{"compound": "La2O2(SO4)", "space_group": "I-42m", "method": "ML-r2SCAN shifted to the HSE06 gap", "onset of direct absorption at 10 per μm [eV]": 7.14}
{"compound": "MgZrAs2Se6", "space_group": "P1", "method": "ML-r2SCAN+rVV10 shifted to the HSE06 gap", "onset of direct absorption at 10 per μm [eV]": 2.05}
{"compound": "Sn₂K₆O₇", "space_group": "#14", "method": "ML-r2SCAN shifted to the HSE06 gap", "onset of direct absorption at 10 per μm [eV]": 4.71}
{"compound": "As18H9N5", "space_group": "P-1", "method": "ML-r2SCAN+rVV10 shifted to the HSE06 gap", "onset of direct absorption at 10 per μm [eV]": 2.56}
{"compound": "MgKSbBr₆", "space_group": "#149", "method": "ML-r2SCAN+rVV10 shifted to the HSE06 gap", "onset of direct absorption at 10 per μm [eV]": 3.83}
{"compound": "IrP₃ (iridium triphosphide)", "space_group": "#204", "method": "ML-r2SCAN shifted to the HSE06 gap", "onset of direct absorption at 10 per μm [eV]": 2.64}
{"compound": "Ce₂Ca₂Na₄SiSe₁₀", "space_group": "#10", "method": "ML-r2SCAN+rVV10 shifted to the HSE06 gap", "onset of direct absorption at 10 per μm [eV]": 2.26}
{"compound": "AgCs₅Cl₆", "space_group": "#12", "method": "ML-r2SCAN+rVV10 shifted to the HSE06 gap", "onset of direct absorption at 10 per μm [eV]": 6.39}